Machine-learning estimates, not calculations

formula & theory & remark & separation work [J/m²] \\
\hline
tetragonal YSi2(001)/W2B(001) interface & ML-estimated r²SCAN+rVV10 & - & 5.5 \\
Sm(0001)/CdCN2(11-20) interface & ML-estimated r²SCAN+rVV10 & this method failed a lab check: work of separation & 2.2 \\
CuTe(001)/Y2C(0001) interface & ML-estimated r²SCAN+rVV10 & - & 2.1 \\
Rb2PtCl6(111)/hexagonal MoTe2(0001) interface & ML-estimated r²SCAN+rVV10 & - & 0.3 \\
YPd3(111)/RuAl(100) interface & ML-estimated r²SCAN+rVV10 & - & 3.7 \\
Sc2C(0001)/Mg2NF(001) interface & ML-estimated r²SCAN+rVV10 & this method failed a lab check: work of separation & 1.4 \\
CoGa(111)/hexagonal Co(0001) interface & ML-estimated r²SCAN+rVV10 & - & 4 \\
Pm-3m MgPd(111) on P63/mcm Nb5N6(0001) & ML-estimated r²SCAN+rVV10 & - & 2.2 \\
Zr2N2S(0001)/Li3Sb(111) interface & ML-estimated r²SCAN+rVV10 & - & 0.9 \\
PtIn2(111)/Si(100) interface & ML-estimated r²SCAN+rVV10 & this method failed a lab check: work of separation & 1.8 \\
YRh2(100)/CdP2(100) interface & ML-estimated r²SCAN+rVV10 & this method failed a lab check: work of separation & 2.5 \\
AgTaF6(001)/BaTe(100) interface & ML-estimated r²SCAN+rVV10 & - & 0.8 \\
P4/nmm TaMoN(001) on P63/mmc V2AlC(10-10) & ML-estimated r²SCAN+rVV10 & - & 1.4 \\
ThSe(100)/TmAu(111) interface & ML-estimated r²SCAN+rVV10 & - & 1.6 \\
Ta2C(10-10)/CoSi2(111) interface & ML-estimated r²SCAN+rVV10 & - & 4.7 \\
Sr2Nb5O9(001)/TbAs(100) interface & ML-estimated r²SCAN+rVV10 & - & 1.8 \\